At the ML-HSE06 hybrid DFT level, Ba3Ti7Zn3SnO21 (C2/c) shows a refractive index n of 2.18. At the ML-HSE06 hybrid DFT level, Sr2HfZrO6 (Fm-3m, #225) shows a refractive index n of 1.97. At the ML-r2SCAN meta-GGA level, Sr3As14 (P21/c, #14) shows a refractive index n of 3.15. At the ML-r2SCAN+U and HSE06 level, AgMnPdO4 (Imma) shows a refractive index n of 2.76. According to ML-HSE06 hybrid DFT, Zn4Al2O7 (P63/mmc) has a refractive index n of 1.81. According to ML-HSE06 hybrid DFT, Tc3NiS2Br6Cl6 (P-1, #2) has a refractive index n of 2.19. At the ML-r2SCAN+U and HSE06 level, Ba2VWO6 (C2/m) shows a refractive index n of 2.59. At the ML-HSE06 hybrid DFT level, BaCu(PO4)2 (C2/m, #12) shows a refractive index n of 2.09. At the ML-r2SCAN meta-GGA level, LiPr4IrO8 (Cmmm) shows a refractive index n of 2.27. According to ML-r2SCAN, of the electrons alone, at long wavelengths, RbInW2O8 (P-3m1, #164) has a refractive index n of 1.662. At the ML-HSE06 hybrid DFT level, SrZn2FeH8 (P-3m1, #164) shows a refractive index n of 2.03. At the ML-HSE06 hybrid DFT level, SrZrO4 (I41/amd, #141) shows a refractive index n of 1.78.